## tetragonal CsRbMgGeTe₄ in I4̄
ML-r²SCAN and r²SCAN+rVV10 results
static dielectric constant: 8.4

## rhombohedral Cs₂Pb(OH)₆ in R3̄
ML-r2SCAN meta-GGA results
static dielectric constant: 8.0

## SrPdF5 in C2/c
ML-r²SCAN and HSE06 results
static dielectric constant: 6.20

## double perovskite Ca₂CoTeO₆
ML-r²SCAN+U and HSE06 results
static dielectric constant: 13.1

## Mg3Zn2Mo8S12O10 in Pnnm
ML-r2SCAN meta-GGA results
static dielectric constant: 11.6

## monoclinic Y₄Si₄O₁₁ in C2
ML-r²SCAN, with HSE06's ε∞ results
static dielectric constant: 11.8

## triclinic SrCaTiSiO₆ in P1̄
ML-r2SCAN meta-GGA results
static dielectric constant: 35.9

## monoclinic Y₂CrO₆ in Pc
ML-r2SCAN meta-GGA results
static dielectric constant: 14.4

## monoclinic Cu₂ZrO₄ in Pm
ML-r2SCAN meta-GGA results
static dielectric constant: 17.9

## rhombohedral LuMgCsS₃ in R3m
ML-HSEsol results
static dielectric constant: 9.8

## Ca2HfSnO6 in P21/c
ML-HSE06 hybrid DFT results
static dielectric constant: 20.2

## monoclinic Sc₈SbSi₇O₂₈ in Cm
ML-r2SCAN meta-GGA results
static dielectric constant: 13.2

## Sn3(PO4)F3 in Cm
ML-r2SCAN meta-GGA results
static dielectric constant: 16.5

## triclinic Mg₃ZnPbS₅ in P1̄
ML-HSEsol results
static dielectric constant: 23.6

## monoclinic ScAl₇N₈ in Cm
ML-r2SCAN meta-GGA results
static dielectric constant: 8.9

## monoclinic Fr₃PuO₄(OH)₂·3H₂O in C2/c
ML-r²SCAN and HSE06 results
static dielectric constant: 7.8

## orthorhombic K₂SnP₂ in Cmcm
ML-r²SCAN and r²SCAN+rVV10 results
static dielectric constant: 10.4

## Ba6GdSbPd3O15 in R-3
ML-r2SCAN meta-GGA results
static dielectric constant: 19.1

## pyrochlore Ho₂Sn₂O₇
ML-r²SCANh results
static dielectric constant: 17.9

## monoclinic C₄H₄BaO₆ in P2₁/c
ML-r2SCAN meta-GGA results
static dielectric constant: 5.93

## orthorhombic Cs₃VO₄ in Imm2
ML-r2SCAN meta-GGA results
static dielectric constant: 8.1

## CuSiO3 in P21/c
ML-r²SCAN and HSE06 results
static dielectric constant: 6.8

## trigonal AgCoGaF₆ in P312
ML-r²SCAN+U and HSE06 results
static dielectric constant: 6.04

## monoclinic Mg₂CaV₂O₈ in C2/c
ML-r²SCAN+U, with HSE06's ε∞ results
static dielectric constant: 10.9

## monoclinic MgWO₄ in P2₁/c
ML-HSE06 hybrid DFT results
static dielectric constant: 41.3

## tetragonal PbMoO₄ in I4₁/a
ML-r²SCANh results
static dielectric constant: 28.3

## triclinic Ba₂Sr₄Te₃Mo₃O₂₁ in P1̄
ML-r2SCAN meta-GGA results
static dielectric constant: 14.4

## hexagonal Ba₃(BO₃)(AsO₄) in P6₃mc
ML-r2SCAN meta-GGA results
static dielectric constant: 11.6

## monoclinic MgCdCuO₃ in C2/m
ML-r²SCAN and r²SCAN+rVV10 results
static dielectric constant: 13.7

## triclinic Ca₂InGaS₅ in P1̄
ML-r2SCAN meta-GGA results
static dielectric constant: 15.4

## orthorhombic Rb₂FeF₅ in Pnma
ML-r²SCAN+U and HSE06 results
static dielectric constant: 7.1

## triclinic Ba₂AcNdTe₂Au₂Se₄ in P1̄
ML-r²SCAN and r²SCAN+rVV10 results
static dielectric constant: 16.5